crystal & functional & remark & electron barrier [eV] \\
\hline
amorphous Hf0.7Si0.3O2 on SiGe & ML-r2SCAN with hybrid band edges & a learned potential made the glass; this method failed a lab check & 2.3 \\
a-Ba0.9Y0.1O1.05/4H-SiC interface & ML-r2SCAN with hybrid band edges & a learned potential made the glass; this method failed a lab check & -0.5 \\
a-BeTiO3/GaN interface & ML-r2SCAN with hybrid band edges & a learned potential made the glass; this method failed a lab check & 0.9 \\
a-Ti0.7Ga0.3O1.85/GaN interface & ML-r2SCAN with hybrid band edges & a learned potential made the glass; this method failed a lab check & 0.9 \\